Machine-learning estimates, not calculations

Q: What does ML-estimated r2SCAN+rVV10 give for K2NiF4-type Ba$_{2}$ZrS$_{4}$(001)/orthorhombic ScAlN$_{2}$(010) [wurtzite (10-10)]?
A: The work of interfacial separation is 1.64 J/m^2.

Task: estimate the ML-estimated r2SCAN+rVV10 result for orthorhombic ScSi(001)/face-centered cubic Pt(110).
Answer: work of interfacial separation 5.03 J/m^2

Task: estimate the ML-estimated r2SCAN+rVV10 result for cubic LaSn$_{3}$(100)/hexagonal WSe$_{2}$(0001) (remark: this method failed a lab check: work of separation).
Answer: work of interfacial separation 0.72 J/m^2

Q: What does ML-estimated r2SCAN+rVV10 give for tetragonal Hf$_{2}$Ge(211)/NaCl-type NdS(100)?
A: The work of interfacial separation is 1.51 J/m^2.

Task: estimate the ML-estimated r2SCAN+rVV10 result for orthorhombic Cr$_{3}$C$_{2}$(001)/cubic InAs(100) (remark: this method failed a lab check: work of separation).
Answer: work of interfacial separation 2.77 J/m^2

Q: What does ML-estimated r2SCAN+rVV10 give for cubic ZrRu(111)/orthorhombic ZrTe$_{5}$(010)?
A: The work of interfacial separation is 2.51 J/m^2.

Q: What does ML-estimated r2SCAN+rVV10 give for tetragonal Mo$_{5}$Si$_{3}$(110)/hexagonal Zn(0001)?
A: The work of interfacial separation is 2.78 J/m^2.

Task: estimate the ML-estimated r2SCAN+rVV10 result for cubic CaS(100)/tetragonal Cu$_{2}$ZnSiTe$_{4}$(110).
Answer: work of interfacial separation 0.54 J/m^2